These calculated values have been blurred a little, so none is exact

We ran approximate r2SCAN on F migration by the vacancy mechanism in SnO2 (space group P42/mnm) (rutile, on O's site, paired with a vacancy of O, charge +1) (remark: The lowest form has the vacancy as far from the guest as the definition allows, so they may repel, and be kept together only by the definition; In r2SCAN, at the highest saddle, a mostly filled level lies 0.13 eV above the host's conduction edge, so with that method's gap the defect may not hold this charge there) and found that its migration energy (in all three dimensions) is 3.02 eV.
When mobile interstitial Br with charge +1 in cuprite Cu2O is calculated with approximate r2SCAN (remark: The lowest form's or the saddle's largest moves, in the smaller cell and then in HSE06, add up to over 0.8 Å, so HSE06's value is less sure; At the lowest form the closed shell isn't the lowest electronic state; In r2SCAN, at the lowest form, the triplet lies only +0.01 eV from the closed shell before it relaxes, and no path was calculated in it), the rate-limiting migration barrier (in all three dimensions) is 0.19 eV.
When N interstitial in charge state +3 in Y3Al5O12 (space group Ia-3d) (garnet) is calculated with approximate r2SCAN, the hopping barrier for long-range diffusion (in all three dimensions) is 1.29 eV.
When Ta on Ti moving with a neighbouring V_Ti in charge state -3 in rutile TiO2 is calculated with approximate HSE06, the migration enthalpy (along [0 0 1]) is 1.66 eV.
We ran approximate HSE06 on the +3 state of the B interstitial in crystalline InGaZnO4, with Ga and Zn ordered in rows and found that its rate-limiting migration barrier (along [0 1 0]) is 2.17 eV.
We ran approximate r2SCAN on migration of interstitial Mn in BN (space group P63/mmc) (hexagonal, charge +2, unpaired electrons: 5) and found that its migration barrier (within the (0 0 1) plane) is 0.04 eV.
We ran approximate HSE06 on the +1 state of Mo(i) in BAs (zinc-blende, unpaired electrons: 1) (remark: If the spin changes on the way, to 3 unpaired electrons, the barrier in r2SCAN could be as low as 3.10 eV; If the spin changes on the way, to 3 unpaired electrons, the barrier in HSE06 could be as low as 3.05 eV) and found that its energy barrier for diffusion (excluding formation) (in all three dimensions) is 3.98 eV.
We ran approximate r2SCAN on the +1 state of K atom at an interstitial site in SiC (4H) (remark: r2SCAN's barrier changed by -0.42 eV from the smaller supercell to the larger, so it may not be converged in the cell's size; At the highest saddle the closed shell isn't the lowest electronic state) and found that its migration enthalpy (within the (0 0 1) plane) is 2.07 eV.
When the 0 state of Sn(i) in HfO2 (polar orthorhombic) is calculated with approximate r2SCAN, the diffusion barrier (along [1 0 0]) is 1.16 eV.
We ran approximate HSE06 on Mg(Be) diffusing via V(Be) in the -2 charge state in BeO (wurtzite) and found that its rate-limiting migration barrier (within the (0 0 1) plane) is 1.7 eV.
We ran approximate HSE06 on Cu in interstitial configuration in the +1 charge state in zinc-blende AlAs and found that its kinetic barrier to long-range diffusion (in all three dimensions) is 0.18 eV.
We ran approximate r2SCAN on vacancy-mediated In diffusion in GaP (space group F-43m) (zinc-blende, on Ga's site, paired with a vacancy of Ga, charge -3) (remark: The r2SCAN search in 216 sites also met a path whose top is at only about 2.1 eV) and found that its kinetic barrier to long-range diffusion (in all three dimensions) is 2.61 eV.
When migration of interstitial C in Nb (space group Im-3m) (bcc) is calculated with approximate r2SCAN, the migration energy (in all three dimensions) is 1.81 eV.
When interstitial germanium diffusion in Al2O3 (space group C2/m) (θ-phase, charge +4) is calculated with approximate r2SCAN (remark: In r2SCAN a form with the displaced host atom further from the guest, or the host further rearranged, lies up to 0.2 eV below the lowest compact form), the kinetic barrier to long-range diffusion (along [0 1 0]) is 1.77 eV.
We ran approximate r2SCAN on the interstitial K atom [+1] in CaF2 (space group Fm-3m) (fluorite-type) and found that its migration barrier (in all three dimensions) is 1.89 eV.
When Al(i) in the +1 charge state in quartz-type GeO2 is calculated with approximate r2SCAN, the migration barrier (in all three dimensions) is 2.47 eV.
We ran approximate r2SCAN on Cu-site Re with an adjacent Cu vacancy in Cu (space group Fm-3m) (fcc) (remark: The lowest form has the vacancy as far from the guest as the definition allows, so they may repel, and be kept together only by the definition) and found that its energy barrier for diffusion (excluding formation) (in all three dimensions) is 1.38 eV.
We ran approximate r2SCAN on Si on Y moving with a neighbouring V_Y in the -2 charge state in bixbyite Y2O3 and found that its migration enthalpy (in all three dimensions) is 3.32 eV.
When interstitially diffusing Si carrying total charge 0 in zinc-blende ZnTe is calculated with approximate HSE06, the migration enthalpy (in all three dimensions) is 0.93 eV.
When interstitial Zn atoms in charge state +2 in monoclinic ZrO2 is calculated with approximate r2SCAN, the migration barrier (within the (1 0 0) plane) is 2.24 eV.
We ran approximate HSE06 on interstitial Zr, q = +4 in La2O3 (space group P-3m1) (hexagonal) and found that its long-range migration barrier (within the (0 0 1) plane) is 0.92 eV.
We ran approximate r2SCAN on interstitial Mg atoms carrying total charge +2 in LaAlO3 (space group R-3c) (rhombohedral) (remark: 2 of the search's elastic bands or relaxations gave no result, which could hide a lower path) and found that its migration barrier (in all three dimensions) is 0.93 eV.
We ran approximate r2SCAN on the La interstitial, q = +3 in Ga2O3 (β-phase) (remark: r2SCAN's barrier changed by +0.32 eV from the smaller supercell to the larger, so it may not be converged in the cell's size; In r2SCAN a form with the displaced host atom further from the guest, or the host further rearranged, lies up to 0.8 eV below the lowest compact form; The r2SCAN search in 90 sites also met a path whose top is at only about 1.1 eV) and found that its migration energy (along [0 1 0]) is 1.61 eV.
We ran approximate r2SCAN on interstitially diffusing S in charge state 0 in C (diamond-cubic) and found that its diffusion barrier (in all three dimensions) is 3.28 eV.
We ran approximate r2SCAN on Ru-site Co with an adjacent Ru vacancy in Ru (hcp) and found that its migration barrier (in all three dimensions) is 1.95 eV.
We ran approximate r2SCAN on C on O moving with a neighbouring V_O, q = 0 in ZnO (space group P63mc) (wurtzite) and found that its migration barrier (in all three dimensions) is 1.93 eV.
When Mn in interstitial configuration in charge state +1 in ZnSe (space group F-43m) (zinc-blende, unpaired electrons: 4) is calculated with approximate r2SCAN, the kinetic barrier to long-range diffusion (in all three dimensions) is 0.18 eV.
We ran approximate r2SCAN on N in interstitial configuration in the -1 charge state in SiGe, ordered as zinc blende (the real alloy is random) and found that its hopping barrier for long-range diffusion (in all three dimensions) is 1.44 eV.
We ran approximate r2SCAN on the 0 state of Fe_i in Si2N2O (orthorhombic, unpaired electrons: 2) and found that its migration enthalpy (along [0 0 1]) is 0.49 eV.
We ran approximate HSE06 on Mn on interstitial sites carrying total charge 0 in Hf0.5Zr0.5O2 in hafnia's polar orthorhombic form, with Hf and Zr in alternate (001) planes (unpaired electrons: 1) (remark: If the spin changes on the way, to 3 unpaired electrons, the barrier in r2SCAN could be as low as 1.76 eV; If the spin changes on the way, to 3 unpaired electrons, the barrier in HSE06 could be as low as 1.50 eV) and found that its rate-limiting migration barrier (along [1 0 0]) is 2.31 eV.
We ran approximate HSE06 on Pt in interstitial configuration [0] in MoS2 (space group P63/mmc) (bulk 2H) (remark: r2SCAN's barrier changed by -0.10 eV from the smaller supercell to the larger, so it may not be converged in the cell's size) and found that its long-range migration barrier (within the (0 0 1) plane) is 1.07 eV.
We ran approximate HSE06 on Sc substituting In and migrating via a In vacancy in the -3 charge state in In2O3 (bixbyite) and found that its activation energy for migration (in all three dimensions) is 2.15 eV.